Machine-learning estimates, not calculations

Q: What does ML-r²SCAN+rVV10 give for monoclinic HfTe3(001) grown on hexagonal CdSe(11-20) (remark: this method failed a lab check: work of separation)?
A: The work of separation is 0.24 J m-2.

Task: estimate the ML-r²SCAN+rVV10 result for orthorhombic SrCaSn(100) grown on trigonal CaZn2P2(0001).
Answer: work of separation 1.07 J m-2

Task: estimate the ML-r²SCAN+rVV10 result for Cmcm YSi(010) on Cmcm YGe(001).
Answer: work of separation 1.76 J m-2

Task: estimate the ML-r²SCAN+rVV10 result for tetragonal SnO2(100) grown on cubic C(100).
Answer: work of separation 2.34 J m-2

Task: estimate the ML-r²SCAN+rVV10 result for tetragonal NbAs(001) grown on orthorhombic PdSi(101).
Answer: work of separation 3.9 J m-2

Q: What does ML-r²SCAN+rVV10 give for orthorhombic AlGaN2(010) [wurtzite (10-10)] grown on cubic LaP(100)?
A: The work of separation is 1.16 J m-2.

Q: What does ML-r²SCAN+rVV10 give for I4/mcm Hf2Si(211) on P6/mmm YSi2(11-20)?
A: The work of separation is 2.62 J m-2.

Task: estimate the ML-r²SCAN+rVV10 result for orthorhombic NiSi(111) grown on tetragonal Nb5Te4(100).
Answer: work of separation 0.89 J m-2

Q: What does ML-r²SCAN+rVV10 give for P4/nmm LaSF(101) on Pmna PdP2O6(210)?
A: The work of separation is 2.1 J m-2.

Q: What does ML-r²SCAN+rVV10 give for hexagonal Mo2GaC(0001) grown on face-centered cubic Au(110)?
A: The work of separation is 3.5 J m-2.

Q: What does ML-r²SCAN+rVV10 give for half-Heusler NbFeSb(110) grown on tetragonal K2PdCl4(201)?
A: The work of separation is 0.9 J m-2.

Task: estimate the ML-r²SCAN+rVV10 result for P4/mmm TiAl(101) on Pna21 CdP2(010) (remark: this method failed a lab check: work of separation).
Answer: work of separation 1.79 J m-2

Q: What does ML-r²SCAN+rVV10 give for cubic YP(100) grown on cubic BaNbO3(110)?
A: The work of separation is 1.12 J m-2.

Q: What does ML-r²SCAN+rVV10 give for tetragonal Hf3Si2(100) grown on orthorhombic CaZrO3(010) (remark: this method failed a lab check: work of separation)?
A: The work of separation is 1.9 J m-2.

Task: estimate the ML-r²SCAN+rVV10 result for hexagonal YB2(10-10) grown on tetragonal PbTiO3(100) (remark: this method failed a lab check: work of separation).
Answer: work of separation 3.07 J m-2

Q: What does ML-r²SCAN+rVV10 give for Pnma YFeO3(110) on Fm-3m K2S(111)?
A: The work of separation is 1.22 J m-2.

Q: What does ML-r²SCAN+rVV10 give for hexagonal TaSi2(0001) grown on wurtzite-derived Mg2PN3(100) (remark: this method failed a lab check: work of separation)?
A: The work of separation is 1.41 J m-2.

Task: estimate the ML-r²SCAN+rVV10 result for Fd-3m Ti2C(100) on Pnma TiB(001).
Answer: work of separation 6.23 J m-2

Task: estimate the ML-r²SCAN+rVV10 result for hexagonal Ta3AlC2(0001) grown on monoclinic GaTe(20-1) (remark: this method failed a lab check: work of separation).
Answer: work of separation 1.35 J m-2

Task: estimate the ML-r²SCAN+rVV10 result for P21/m MoTe2(001) on C2/m TaTe2(20-1).
Answer: work of separation 0.36 J m-2

Task: estimate the ML-r²SCAN+rVV10 result for orthorhombic K2S3(110) grown on cubic antiperovskite Na3OCl(110).
Answer: work of separation 0.4 J m-2

Q: What does ML-r²SCAN+rVV10 give for the NiAl(110)–W2C(111) (ζ-Fe2N structure) interface (remark: this method has passed no lab check, and failed one on pairs that react)?
A: The work of separation is 3.09 J m-2.

Q: What does ML-r²SCAN+rVV10 give for cubic Cu3TaS4(110) grown on tetragonal AlInP2(001) [zincblende (100)]?
A: The work of separation is 0.85 J m-2.

Task: estimate the ML-r²SCAN+rVV10 result for orthorhombic ZnCl2(110) grown on orthorhombic TcP3(100).
Answer: work of separation 0.68 J m-2

Q: What does ML-r²SCAN+rVV10 give for hexagonal MgB2(10-10) grown on body-centered cubic Na(110)?
A: The work of separation is 1.47 J m-2.

Q: What does ML-r²SCAN+rVV10 give for tetragonal AgInS2(110) grown on tetragonal MgSiAs2(110)?
A: The work of separation is 1.41 J m-2.

Q: What does ML-r²SCAN+rVV10 give for tetragonal SrHCl(001) grown on cubic KNiF3(100)?
A: The work of separation is 0.59 J m-2.

Task: estimate the ML-r²SCAN+rVV10 result for rhombohedral NiS(11-20) grown on tetragonal Hf3Te2(001).
Answer: work of separation 0.46 J m-2

Task: estimate the ML-r²SCAN+rVV10 result for full-Heusler Co2FeAl(110) grown on tetragonal Sr3Ti2O7(001) (remark: this method failed a lab check: work of separation).
Answer: work of separation 0.76 J m-2

Task: estimate the ML-r²SCAN+rVV10 result for rhombohedral Pt2Te3(0001) grown on cubic CoAl(111).
Answer: work of separation 2.63 J m-2

Task: estimate the ML-r²SCAN+rVV10 result for P63/mmc Ti(0001) on P4/mbm Hf3Si2(100).
Answer: work of separation 4.21 J m-2

Task: estimate the ML-r²SCAN+rVV10 result for orthorhombic ZrSi(010) grown on face-centered cubic Pt(111).
Answer: work of separation 4.62 J m-2